Estimates, from a fitted model

# ML-estimated lattice constant c [Angstrom]; ML-estimated enthalpy of formation [eV/atom]
K2.68Cs0.32SiF7 (P4/mbm) = 6.12, -3.34
NaRuO4 (I41/a) = 11.47, -1.13
ScSF (P4/nmm) = 9.70, -3.08
EuCo2Sb0.15As1.85 (I4/mmm) = 11.40, -0.69
BaCu9Pd4 (I4/mcm) = 5.86, -0.16
K4P6Te3O24 (R-3c) = 14.84, -2.11
Cr0.92Co0.08Sb (P63/mmc) = 8.34, -0.10
ZrSiRh (P-62m) = 4.117, -1.14
PrGd2BrO4 (P4/mmm) = 9.97, -3.55
AlH4NCl4 (P42/mbc) = 9.67, -1.11
Ni3SnInSSe (R-3m) = 15.33, -0.43
Rb3LaSb2O8 (P-3m1) = 11.89, -2.21
Rb1.66Fe1.3Ti6.7O16 (I4/m) = 7.82, -2.99
AgTl2PSe4 (I-42m) = 7.98, -0.27
FeCuPt (P-62m) = 3.663, -0.16
Nb0.832Ni0.08B1.92 (P6/mmm) = 4.149, -0.71